These calculated values have been blurred a little, so none is exact

cubic boron arsenide (space group F-43m), Si–Be defect pair (Si_As–Be_B)
functional: approximate HSE06
pair binding energy for (Be_B–Si_As)[2−] formed from Be_B[1−] + Si_As[1−] (positive means attraction): -1.28 eV

bixbyite In2O3 (space group Ia-3), Hf on In's site next to interstitial O
functional: approximate HSE06
pair binding energy for (Hf_In–O_i)[2+] formed from Hf_In[1+] + O_i[1+] (positive means attraction): -0.1 eV

4H-silicon carbide (space group P63mc), vanadium substitutional on Si adjacent to a P substitutional on C
functional: approximate HSE06
pair binding energy for (P_C–vanadium_Si)[1+] formed from P_C[1+] + vanadium_Si[0] (positive means attraction): 0.64 eV

alpha-Al2O3 (space group R-3c), F on O's site next to N on O's site
functional: approximate HSE06
pair binding energy for (F_O–N_O)[2−] formed from F_O[1−] + N_O[1−] (positive means attraction): -0.2 eV

monoclinic hafnium dioxide (space group P21/c), N–Ti defect pair (N_i–Ti_Hf)
functional: approximate HSE06
remark: Ti_Hf–N_i can rearrange into a lower defect; N_i can rearrange into a lower defect
pair binding energy for (Ti_Hf–N_i)[3+] formed from Ti_Hf[0] + N_i[3+] (positive means attraction): 1.37 eV

rutile SnO2 (space group P42/mnm), F on O's site next to F on O's site
functional: approximate HSE06
pair binding energy for neutral defects (positive means attraction): -0.38 eV

wurtzite GaN (space group P63mc), As on N's site next to Ca on Ga's site
functional: approximate HSE06
remark: As_N–Ca_Ga(+4) can rearrange into a lower defect; As_N–Ca_Ga(+4) may not be converged; As_N–Ca_Ga can rearrange into a lower defect; the host may rearrange around As_N–Ca_Ga(+4)
pair binding energy for (As_N–Ca_Ga)[4+] formed from As_N[1+] + Ca_Ga[1+] + 2 h⁺ (positive means attraction): 1.34 eV

monoclinic zirconium oxide, Ge–C defect pair (Ge_Zr–C_O)
functional: approximate HSE06
remark: some electrons of C_O–Ge_Zr(-4) may be the host's own
pair binding energy for E_F at the CBM (positive means attraction): -0.82 eV